Approximate values: calculated results with some random noise added.

Question: For 4H-SiC(0001) covered by TaSn2 (remark: this method failed its lab check), what is the n-type SBH in approximate r²SCAN with HSE06 band edges? Answer: about 0.79 eV.
This section concerns the YGe3(010) [Cmcm]/LaAsTe(001) [Pnma] interface (remark: this method failed a lab check: a barrier's change between two metals on one substrate), whose n-type SBH in approximate r²SCAN+rVV10 with HSE06 band edges is about 0.25 eV.
The table lists the approximate r²SCAN with HSE06 band edges n-type SBH for Cr3Ga on ZnO(0001) (remark: this method failed its lab check) as -1.07 eV.
Going by approximate r²SCAN+rVV10 with HSE06 band edges, the n-type SBH for the ScS(100) [Fm-3m]/La3TaO7(001) [Cmcm] interface (remark: this method failed a lab check: a barrier's change between two metals on one substrate) should be 0.70 eV.
The n-type SBH that approximate r²SCAN+rVV10 with HSE06 band edges assigns to the TiAl(110) [P4/mmm]/NaErS2(10-14) [R-3m] interface (remark: this method failed a lab check: a barrier's change between two metals on one substrate; 4f levels left out) is 0.73 eV.
For Zr3Si2 on Si(111), with segregated O (remark: this method failed its lab check), the n-type SBH expected from approximate r²SCAN with HSE06 band edges is 0.47 eV.
The short answer is that the approximate r²SCAN+rVV10 with HSE06 band edges n-type SBH for the TiAl(001) [P4/mmm]/GaSb(100) [F-43m] interface (remark: this method failed a lab check: a barrier's change between two metals on one substrate) is about 0.59 eV.
If approximate r²SCAN with HSE06 band edges is used for diamond(001) covered by NbCr2 (remark: this method failed its lab check), the resulting n-type SBH is 3.6 eV.
For a system consisting of 6H-SiC(0001) covered by LaGa2 (remark: this method failed its lab check), the approximate r²SCAN with HSE06 band edges n-type SBH is about 1.60 eV.
The table lists the approximate r²SCAN+rVV10 with HSE06 band edges n-type SBH for the V2AlC(0001) [P63/mmc]/NdSF(001) [P4/nmm] interface (remark: this method failed a lab check: a barrier's change between two metals on one substrate; 4f levels left out) as about -0.2 eV.
For the n-type SBH for the ScAl3(100) [Pm-3m]/MgH2(100) [P42/mnm] interface (remark: this method failed a lab check: a barrier's change between two metals on one substrate), the approximate r²SCAN+rVV10 with HSE06 band edges value is 1.7 eV.
In the approximate r²SCAN+rVV10 with HSE06 band edges description of CoAl(110) on AlF3(01−12) (rhombohedral trifluoride structure), the n-type SBH is about 2.29 eV.
The predicted n-type SBH for ZrRu2 on 6H-SiC(0001) (remark: this method failed its lab check), using approximate r²SCAN with HSE06 band edges, is about 0.3 eV.
For Cu(111) bonded to Si3N4(0001) (β-silicon nitride type), we find the approximate r²SCAN+rVV10 with HSE06 band edges n-type SBH to be 4.0 eV.
